Surrogate-model predictions for materials that may not exist (not first-principles results).

Q: What does ML-r²SCAN give for Sr6BiGa(InO3)6 (R-3) (at 300 K)?
A: The polycrystalline lattice thermal conductivity (100 nm grain size) is 1.85 W/(m·K).

Q: What does ML-r2SCAN+rVV10 give for Sr5CaS6 (C2/m) (at 300 K)?
A: The polycrystalline lattice thermal conductivity (100 nm grain size) is 4.28 W/(m·K).

Q: What does ML-r2SCAN+rVV10 give for Ba<sub>2</sub>Al<sub>2</sub>S<sub>2</sub>Se<sub>3</sub> (C2/m) (300 K)?
A: The polycrystalline lattice thermal conductivity (100 nm grain size) is 1.09 W/(m·K).

Q: What does ML-r²SCAN give for CuHfF<sub>6</sub> (P-1) (300 K)?
A: The polycrystalline lattice thermal conductivity (100 nm grain size) is 1.98 W/(m·K).

Q: What does ML-r²SCAN give for Sr<sub>6</sub>CaSn(BO<sub>3</sub>)<sub>6</sub> (R-3) (300 K)?
A: The polycrystalline lattice thermal conductivity (100 nm grain size) is 1.41 W/(m·K).

Task: estimate the ML-r²SCAN result for Rb<sub>2</sub>SO<sub>3</sub>(SeO<sub>3</sub>) (R-3c) (300 K).
Answer: polycrystalline lattice thermal conductivity (100 nm grain size) 0.60 W/(m·K)

Q: What does ML-r2SCAN+rVV10 give for Sr2Bi2O2Te3 (C2/m) (at 300 K)?
A: The polycrystalline lattice thermal conductivity (100 nm grain size) is 1.25 W/(m·K).

Q: What does ML-r2SCAN+rVV10 give for La<sub>4</sub>In<sub>2</sub>Te<sub>3</sub>O<sub>6</sub> (P-1) (300 K)?
A: The polycrystalline lattice thermal conductivity (100 nm grain size) is 1.95 W/(m·K).

Q: What does ML-r²SCAN give for Fr<sub>2</sub>TaNbO<sub>6</sub> (P-42m) (300 K)?
A: The polycrystalline lattice thermal conductivity (100 nm grain size) is 2.04 W/(m·K).

Q: What does ML-r²SCAN give for Cr<sub>3</sub>In<sub>2</sub>Ga<sub>4</sub>O<sub>18</sub> (Ama2) (300 K)?
A: The polycrystalline lattice thermal conductivity (100 nm grain size) is 1.44 W/(m·K).

Q: What does ML-r²SCAN give for Cu<sub>3</sub>TaTe<sub>2</sub>S<sub>2</sub> (Cmm2) (300 K)?
A: The polycrystalline lattice thermal conductivity (100 nm grain size) is 2.58 W/(m·K).

Q: What does ML-r²SCAN give for scheelite-type RbIO<sub>4</sub> (300 K)?
A: The polycrystalline lattice thermal conductivity (100 nm grain size) is 0.81 W/(m·K).

Task: estimate the ML-r²SCAN result for LaPdAsO<sub>6</sub> (P312) (300 K).
Answer: polycrystalline lattice thermal conductivity (100 nm grain size) 6.8 W/(m·K)

Task: estimate the ML-r2SCAN+rVV10 result for Bi<sub>4</sub>Te<sub>3</sub>Se<sub>3</sub> (R3m) (300 K).
Answer: polycrystalline lattice thermal conductivity (100 nm grain size) 1.06 W/(m·K)

Task: estimate the ML-r²SCAN result for SrSeO<sub>4</sub> (Cmce) (300 K).
Answer: polycrystalline lattice thermal conductivity (100 nm grain size) 2.06 W/(m·K)

Q: What does ML-r²SCAN give for RbZr2(AsO4)3 (P21) (at 300 K)?
A: The polycrystalline lattice thermal conductivity (100 nm grain size) is 0.85 W/(m·K).